Estimated by a model fitted to DFT

We ran ML-predicted r2SCAN+rVV10 on I4/mcm CuAl2(110) on P63/mmc Zr(10-11) and found that its work of separation per unit area is 3.41 J m⁻².

When the CrB-type NiB(111)/cubic YPt₃(100) interface is calculated with ML-predicted r2SCAN+rVV10, the work of separation per unit area is 4.12 J m⁻².

We ran ML-predicted r2SCAN+rVV10 on P63/mmc Ti2AlN(0001) on Pm-3m ScAl3(111) and found that its work of separation per unit area is 4.37 J m⁻².

When the cubic PdCu₃(111)/trigonal BeF₂(10-10) interface is calculated with ML-predicted r2SCAN+rVV10 (remark: this method failed a lab check: work of separation), the work of separation per unit area is 0.55 J m⁻².

We ran ML-predicted r2SCAN+rVV10 on the cubic ScAl₃(100)/hexagonal CdS(10-10) interface (remark: this method failed a lab check: work of separation) and found that its work of separation per unit area is 1.12 J m⁻².

We ran ML-predicted r2SCAN+rVV10 on the tetragonal TiAl(110)/tetragonal Hf₃Ge₂(110) interface and found that its work of separation per unit area is 3.23 J m⁻².

We ran ML-predicted r2SCAN+rVV10 on the cubic LaRu₂(110)/half-Heusler YNiSb(110) interface (remark: this method failed a lab check: work of separation) and found that its work of separation per unit area is 2.52 J m⁻².

We ran ML-predicted r2SCAN+rVV10 on the hexagonal NiSb(10-10)/B2 HoMg(100) interface and found that its work of separation per unit area is 2.84 J m⁻².

When Fm-3m Pd(110) on C2/m CoGe(100) is calculated with ML-predicted r2SCAN+rVV10, the work of separation per unit area is 4.18 J m⁻².

When Fd-3m LuRh2(111) on F-43m InSb(111)A is calculated with ML-predicted r2SCAN+rVV10 (remark: this method failed a lab check: work of separation), the work of separation per unit area is 2.43 J m⁻².

When I4/mcm Hf2Si(101) on Pm-3m LuMg(110) is calculated with ML-predicted r2SCAN+rVV10, the work of separation per unit area is 2.7 J m⁻².

We ran ML-predicted r2SCAN+rVV10 on the rhombohedral Bi(0001)/α-W(100) interface and found that its work of separation per unit area is 2.2 J m⁻².

We ran ML-predicted r2SCAN+rVV10 on the cubic SrHg(100)/rutile IrO₂(110) interface and found that its work of separation per unit area is 3.41 J m⁻².

We ran ML-predicted r2SCAN+rVV10 on Zr(0001) on SnO₂(110) (remark: this method failed a lab check: a work of adhesion's change between two substrates) and found that its interface separation energy is 4.62 J m⁻².

When the tetragonal CuAu(001)/cubic NbO(100) interface is calculated with ML-predicted r2SCAN+rVV10, the work of separation per unit area is 3.82 J m⁻².

We ran ML-predicted r2SCAN+rVV10 on the L12 HfIr₃(111)/orthorhombic Cu₂SnTe₃(121) interface and found that its work of separation per unit area is 2.69 J m⁻².

We ran ML-predicted r2SCAN+rVV10 on the tetragonal Mo₅Si₃(101)/tetragonal Nb₃Si₂(110) interface and found that its work of separation per unit area is 5.09 J m⁻².

When the tetragonal W₅Si₃(110)/cubic RbBr(110) interface is calculated with ML-predicted r2SCAN+rVV10 (remark: this method failed a lab check: work of separation), the work of separation per unit area is 0.59 J m⁻².

We ran ML-predicted r2SCAN+rVV10 on the rhombohedral B₁₃C₂(0001)/CsCl-type NdCd(111) interface and found that its work of separation per unit area is 4.09 J m⁻².

When P6/mmm YSi2(10-10) on P63/mmc NiSb(10-11) is calculated with ML-predicted r2SCAN+rVV10, the work of separation per unit area is 2.66 J m⁻².

When the hexagonal TaB₂(0001)/hexagonal YCu₅(10-10) interface is calculated with ML-predicted r2SCAN+rVV10, the work of separation per unit area is 3.62 J m⁻².

We ran ML-predicted r2SCAN+rVV10 on Fm-3m Cu(111) on Pnma YCuS2(101) (remark: this method failed a lab check: work of separation) and found that its work of separation per unit area is 1.32 J m⁻².

We ran ML-predicted r2SCAN+rVV10 on the cubic TaC(100)/hexagonal Re(10-11) interface and found that its work of separation per unit area is 4.06 J m⁻².

When the palmierite-type Sr₃V₂O₈(01-12)/orthorhombic CaTiO₃(100) interface is calculated with ML-predicted r2SCAN+rVV10, the work of separation per unit area is 1.23 J m⁻².

When CoAl(110) on RuO₂(100) is calculated with ML-predicted r2SCAN+rVV10 (remark: this method has passed no lab check, and failed one on pairs that react), the interface separation energy is 3.17 J m⁻².

We ran ML-predicted r2SCAN+rVV10 on Cmcm ZrSi2(010) on I4/mmm VNi3(001) and found that its work of separation per unit area is 4.99 J m⁻².

When the cubic ZrRh₃(100)/bcc Nb(100) interface is calculated with ML-predicted r2SCAN+rVV10, the work of separation per unit area is 5.3 J m⁻².

We ran ML-predicted r2SCAN+rVV10 on CuZn(110) on Nb2C(01−12) (anti-CdI2 structure) (remark: this method has passed no lab check, and failed one on pairs that react) and found that its interface separation energy is 3.08 J m⁻².

We ran ML-predicted r2SCAN+rVV10 on Al(111) on NaTaO₃(120) (remark: this method failed a lab check: a work of adhesion's change between two substrates) and found that its interface separation energy is 0.91 J m⁻².

When Pm-3m TbHg(100) on I-4 Zr3Te(100) is calculated with ML-predicted r2SCAN+rVV10, the work of separation per unit area is 2.54 J m⁻².

When the orthorhombic HfSi(210)/tetragonal TiAlN₂(001) [rock salt (100)] interface is calculated with ML-predicted r2SCAN+rVV10, the work of separation per unit area is 2.17 J m⁻².

When the cubic NbC(100)/rhombohedral CaPdF₆(11-20) interface is calculated with ML-predicted r2SCAN+rVV10 (remark: this method failed a lab check: work of separation), the work of separation per unit area is 2.3 J m⁻².